Surrogate-model predictions

Calculations on titanium interstitial migration in SiC (silicon carbide) [P6₃mc, hexagonal] (4H, neutral) with ML-estimated r2SCAN yield a migration barrier of 2.72 eV.